Nb(110) on Si2N2O(110) (sinoite structure); ML-r²SCAN+rVV10 (remark: this method failed a lab check); reversible work per unit area to separate the interface into two free surfaces: 2.55 J/m2
Cu6LaO8 [Fm-3m], (211) surface; ML-RPBE; RPBE-calculated hydrogen adsorption energy ΔE_H*: -1.25 eV
BiRhBa(20-21) surface [P-6m2]; ML-DFT (r2SCAN); E_surf: 0.63 J/m2
a-Co87Hf8Zr5; ML-DFT (r2SCAN) (remark: a learned potential made the glass); formation energy per atom: 0.00 eV per atom
BaLiSF [P4/nmm]; ML-DFT (r2SCAN) (remark: without LO-TO splitting); highest-frequency Γ mode without LO–TO splitting: 382 cm^-1
Si (100)/TaAl3 interface, with segregated Te; ML-DFT (r2SCAN); interfacial energy: 1.27 J/m2
ScNi2 on GaN(000-1); ML-r²SCAN with HSE06 band edges (remark: this method failed a lab check); Schottky barrier Φ_n: 0.32 eV
Ta2Hf2C2AsP(10-12) surface [P-6m2]; ML-RPBE; RPBE-calculated hydrogen adsorption energy ΔE_H*: -0.97 eV
Tl15ScAg16Se16S16(2 0 1) surface [C2]; ML-DFT (r2SCAN); E_surf: 0.28 J/m2
Li3MgCoCuO6 [P63mc]; ML-r²SCAN+U; effective mass of electrons: 3.3 mₑ
CaIr4In [F-43m]; ML-DFT (r2SCAN); K_0: 206 GPa
K (110)/TeO2 (100) (paratellurite type); ML-r²SCAN+rVV10 with HSE06 band edges; Schottky barrier Φ_n: 1.21 eV
non-crystalline 83SiO2–17Bi2O3 (mol%); ML-r²SCAN with HSE06's shift (remark: a learned potential made the glass; this method failed a lab check); predicted Tauc-plot optical bandgap: 4.57 eV
Pnma PrScO3(100) on P63/mmc AgCoO2(0001); ML-r²SCAN+rVV10 (remark: this method failed a lab check); work per unit area to separate the interface into two free surfaces: 1.43 J/m2
MoY2Na3O6 [C2/m]; ML-r²SCAN+U; predicted E_gap: 3.43 eV
non-crystalline 94.7SiO2–5.3Sc2O3 (mol%); ML-DFT (r2SCAN) (remark: a learned potential made the glass); formation energy per atom: -2.97 eV per atom
a-SiO2/(Cu,V)O_x/a-HfO2 (Cu:V = 50:50 in the interlayer); ML-DFT (r2SCAN) (remark: a learned potential made the glass; this method failed a lab check; the HfO2 is largely crystalline); gate threshold voltage shift: -0.325 V
Ga (010)/CaF2 (111) (fluorite type); ML-r²SCAN+rVV10 with HSE06 band edges; Schottky barrier Φ_n: 3.90 eV
Zr2Si [I4/mcm], neutral missing Si atom, Si-rich limit; ML-DFT (r2SCAN); energy of formation: 3.76 eV
YC3N5 [P2_1/c], N antisite on the Y site; ML-r²SCAN with HSE06 band edges (remark: further charges may be stable); (0/-) defect level above the top of the valence band: 1.92 eV
amorphous Si59Mg25La16 oxide; ML-DFT (r2SCAN) (remark: a learned potential made the glass); formation energy per atom: -3.07 eV per atom
Ce3Li9SiSbAs7 [Pbam]; ML-HSEsol; ε(0): 22.1
non-crystalline Si0.75Hf0.25O1.381N0.413; ML-r²SCAN with HSE06's shift (remark: a learned potential made the glass; this method failed a lab check); predicted Tauc-plot optical bandgap: 4.76 eV
Zn (10-10)/monolayer Sb2Te3; ML-r²SCAN+rVV10 with HSE06 band edges (remark: this method failed a lab check); Schottky barrier Φ_n: -0.15 eV
Sr2NbO4F [Pbcm]; ML-DD-r²SCANH with spin-orbit coupling; predicted E_gap: 7.35 eV
Hf5N6 [C2/m], (021) surface; ML-DFT (LDA); work function: 3.11 eV
ZnO (000-1)/WN interface; ML-r²SCAN with HSE06 band edges (remark: this method failed a lab check); Schottky barrier Φ_n: 0.62 eV
NaSr6NbB6O18(14-50) surface [R-3], from the bulk band edges; ML-hybrid DFT (HSE06); ionization potential: 6.51 eV
AlScPbS4 [P2_1], (Al_Pb + Pb_Al) defect complex, charge: 0; ML-r²SCAN+rVV10; formation energy of a close antisite pair: 2.19 eV
Ga3Pt4YCa2 [P1]; ML-DFT (r2SCAN); plasma frequency ω_p: 3.25 eV
Ti2ErNaO6(0 1 0) surface [Pmn2_1]; ML-DFT (r2SCAN) (remark: 4f levels left out); ionization potential: 6.96 eV
InxGa1−xSb (x = 0.3125)/In0.75Al0.25As0.8125Sb0.1875 heterojunction, coherently strained to (001)-oriented Al0.625Ga0.375Sb; ML-HSE06+SOC (remark: this method failed a lab check); conduction band offset (In0.75Al0.25As0.8125Sb0.1875 relative to In0.3125Ga0.6875Sb): -0.43 eV